Surrogate-model predictions

When Ge on Si's site next to Li on Si's site in α-quartz SiO2 (P3221) is calculated with estimated DFT-HSE06 (remark: shallow levels aren't counted), the transition level ε(-3/-2) measured from the VBM is 4.22 eV.

We ran surrogate DFT-HSE06 on a La-site vacancy paired with Cd substituting for La (V_La–Cd_La) in rhombohedral perovskite lanthanum aluminum oxide (remark: shallow levels aren't counted) and found that its transition level ε(-2/-1) measured from the VBM is 0.82 eV.

We ran ML-DFT-r2SCAN on interstitial Br (Brᵢ) diffusion in gallium(III) phosphide (singly negative) and found that its migration barrier is 0.89 eV.

We ran ML-predicted DFT-r2SCAN on interstitial Ti (Tiᵢ) diffusion in gallium antimonide (net charge +4) and found that its migration barrier is 1.5 eV.

When P on Ge's site next to W on Ge's site in alpha-quartz GeO2 (P3121) is calculated with ML-estimated DFT-HSE06, the E_b ((P_Ge–W_Ge)⁻¹ from P_Ge⁻¹ + W_Ge⁰, > 0 is attractive) is 0.88 eV.

When Ba on Hf's site next to P on Hf's site in monoclinic HfO2 (P21/c) is calculated with ML-estimated DFT-HSE06 (remark: shallow levels aren't counted), the transition level ε(-5/-3) measured from the VBM is 5.56 eV.

We ran surrogate DFT-HSE06 on Zr substituting for Si paired with P substituting for N (Zr_Si–P_N) in β-silicon nitride and found that its E_b ((P_N–Zr_Si)⁺¹ from P_N⁺¹ + Zr_Si⁰, > 0 is attractive) is 0.25 eV.

We ran ML-estimated DFT-r2SCAN on N migration by the vacancy mechanism in AlAs (F-43m) (zinc-blende, on As's site, paired with a vacancy of As, charge -1) and found that its migration barrier is 2.56 eV.

When interstitial Zr (Zrᵢ) diffusion in orthorhombic yttrium trifluoride (doubly positive) is calculated with ML-DFT-r2SCAN, the migration barrier is 1.72 eV.

When As on C's site next to Sb on C's site in 4H-SiC (P63mc) is calculated with surrogate DFT-HSE06 (remark: shallow levels aren't counted), the transition level ε(+1/+2) measured from the VBM is 3.03 eV.

We ran ML-predicted DFT-HSE06 on the Cu interstitial paired with La substituting for Al (Cuᵢ–La_Al) in alpha-aluminium oxide (R3̄c) and found that its E_b ((La_Al–Cuᵢ)⁻¹ from La_Al⁰ + Cuᵢ⁻¹, > 0 is attractive) is 0.76 eV.

We ran estimated DFT-HSE06 on interstitial C (Cᵢ) diffusion in garnet Y₃Al₅O₁₂ (doubly negative) and found that its migration barrier is 1.42 eV.

When a substitutional Pt impurity paired with a substitutional Ag impurity (Pt_Si–Ag_Si) in silicon is calculated with ML-estimated DFT-HSE06, the E_b (Fermi level at the conduction band minimum, > 0 is attractive) is 1.39 eV.

When Li substituting for Zn paired with Hf substituting for Zn (Li_Zn–Hf_Zn) in zinc(II) selenide is calculated with estimated DFT-HSE06, the E_b (Fermi level in the middle of the gap, > 0 is attractive) is 0.79 eV.

We ran ML-predicted DFT-HSE06 on C substituting for O paired with Al substituting for Y (C_O–Al_Y) in cubic yttrium(III) oxide (remark: shallow levels aren't counted) and found that its transition level ε(-1/0) measured down from the CBM is 1.96 eV.

We ran ML-predicted DFT-HSE06 on Hf on Zn's site next to Na on Ga's site in InGaZnO4 (P2/m) (an ordered alloy) and found that its E_b (Fermi level at the conduction band minimum, > 0 is attractive) is 1.47 eV.

When V_Pt-mediated Co_Pt diffusion in platinum is calculated with ML-predicted DFT-r2SCAN, the migration barrier is 1.34 eV.

We ran ML-DFT-HSE06 on N substituting for O paired with Mo substituting for Ga (N_O–Mo_Ga) in monoclinic gallia (remark: shallow levels aren't counted) and found that its transition level ε(0/+1) measured from the VBM is 2.61 eV.

When Sb substituting for Zr paired with Al substituting for Zr (Sb_Zr–Al_Zr) in HZO (Pc) (long-range-ordered alloy) is calculated with estimated DFT-HSE06, the E_b ((Al_Zr–Sb_Zr)⁰ from Al_Zr⁻¹ + Sb_Zr⁺¹, > 0 is attractive) is 0.37 eV.

We ran surrogate DFT-HSE06 on the F interstitial paired with Re substituting for Ti (Fᵢ–Re_Ti) in rutile titania (P4₂/mnm) (remark: shallow levels aren't counted) and found that its transition level ε(+3/+4) measured from the VBM is 0.35 eV.

When a vacancy of N next to interstitial Be in wurtzite AlN (P63mc) is calculated with ML-estimated DFT-HSE06 (remark: shallow levels aren't counted), the transition level ε(0/+1) measured from the VBM is 3.98 eV.

We ran surrogate DFT-HSE06 on Ti substituting for Si paired with Cu substituting for Si (Ti_Si–Cu_Si) in zircon-type ZrSiO₄ (remark: shallow levels aren't counted) and found that its transition level ε(-4/-3) measured from the VBM is 6.04 eV.

We ran ML-estimated DFT-HSE06 on V_N-mediated P_N diffusion in gallium(III) nitride (singly negative) and found that its migration barrier is 4.47 eV.

When the vanadium interstitial paired with La substituting for Zr in m-zirconium oxide is calculated with ML-estimated DFT-HSE06 (remark: shallow levels aren't counted), the transition level ε(+1/+2) measured from the VBM is 2.46 eV.